Surrogate-model predictions for possibly hypothetical materials (not simulated directly):

Ca$_{2}$P$_{3}$O$_{8}$ [#12] | ML-r²SCAN | electronic permittivity by r2SCAN: 2.8
Rb$_{2}$ZnSnTe$_{4}$ [#121] | ML-r²SCAN and r²SCAN+rVV10 | electronic permittivity: 6.6
Gd2Sc3Zn2O9 [Pnma] | ML-HSE | electronic permittivity: 4.6
NaMg$_{3}$ICl$_{6}$ [#225] | ML-r²SCAN | electronic permittivity by r2SCAN: 2.9
ZnAl$_{3}$ZrN$_{5}$ [#186] | ML-HSE | electronic permittivity: 5.3
Y$_{3}$TlS$_{6}$ [#11] | ML-r²SCAN | electronic permittivity by r2SCAN: 7.0
Mn$_{4}$Se$_{3}$ [#62] | ML-r²SCAN | electronic permittivity by r2SCAN: 9
Na$_{4}$SnS$_{2}$O$_{2}$ [#56] | ML-r²SCAN | electronic permittivity: 3.3
zinc aluminum telluride (ZnAl$_{2}$Te$_{4}$) [#63] | ML-r²SCAN | electronic permittivity by r2SCAN: 7.3
YBiO$_{3}$ [#12] | ML-HSE | electronic permittivity: 4.4
MnBO$_{3}$ [#2] | ML-PBEsol+U | electronic permittivity: 5.8
Ti$_{11}$SnO$_{24}$ [#162] | ML-HSE | electronic permittivity: 6.0
Na8Ca9Al6SiP16 [P-1] | ML-r²SCAN | electronic permittivity by r2SCAN: 6.8
SrCaSnTiO$_{6}$ [#216] | ML-HSE | electronic permittivity: 4.2
Ca3OsO6 [P21/c] | ML-HSE | electronic permittivity: 5.1
ZnNi$_{3}$O$_{4}$ [#65] | ML-HSE | electronic permittivity: 4.9
ErSc$_{2}$O$_{4}$F [#123] | ML-r²SCAN | electronic permittivity: 3.9
RbTbTe2 [R-3m, No. 166] | ML-HSE | electronic permittivity: 5.7
CaLaFe3O7 [Cmm2] | ML-r²SCAN | electronic permittivity by r2SCAN: 5.0
Sn3Ge3TeSe9 [R32] | ML-r²SCAN and r²SCAN+rVV10 | electronic permittivity: 10
AlV$_{3}$O$_{9}$ [#9] | ML-r²SCAN+U and HSE06 | electronic permittivity: 3.5
CdNi$_{2}$TeS$_{6}$ [#146] | ML-HSE06, on the structure from r²SCAN+U | electronic permittivity in HSE06: 10
CuZn$_{2}$AlTe$_{4}$ [#121] | ML-r²SCAN | electronic permittivity by r2SCAN: 8
NaCuBiTi3O3F12 [Cc] | ML-r²SCANh | electronic permittivity: 2.9
silver thiogallate (AgGaS$_{2}$) [#14] | ML-r²SCAN | electronic permittivity by r2SCAN: 6.2
Cu$_{2}$SnO$_{4}$ [#135] | ML-r²SCAN | electronic permittivity: 5.4
C15H18O5 [C2] | ML-r²SCAN | electronic permittivity by r2SCAN: 2.6
Li$_{12}$Ge$_{2}$S$_{5}$ [#166] | ML-r²SCAN | electronic permittivity: 5.5
SiTeS [#12] | ML-r²SCAN | electronic permittivity: 4.8
Be$_{2}$Al$_{4}$Cu$_{2}$Hg$_{2}$Se$_{8}$S$_{3}$ [#8] | ML-r²SCAN | electronic permittivity by r2SCAN: 6.8
silver tetrathiophosphate (Ag$_{3}$PS$_{4}$) [#31] | ML-HSE | electronic permittivity: 5.8
K$_{4}$MnTl$_{3}$Cl$_{9}$ [#139] | ML-r²SCAN | electronic permittivity by r2SCAN: 3.0